# ML estimates for materials that may not exist (not simulated directly)

* triclinic H16RuC10S2N8 in P-1: ML-DFT-HSE06 estimated E_g^dir 3.9 eV
* orthorhombic CsCdPdF6 (cesium cadmium palladium fluoride) in Imma: ML-r2SCAN shifted to the HSE06 gap birefringence in the long-wavelength limit 0.17
* tetragonal Na3In2GaSi3 (sodium indium gallium silicide) in I4/m: ML-DFT-r2SCAN σ_abs/V for a small spherical nanoparticle in water at λ = 700–1350 nm 3.6 μm²/μm³
* monoclinic La3Sc2O10 (lanthanum scandium oxide) in C2/m: ML-r2SCAN+U Debye temperature from the mean phonon frequency 584 K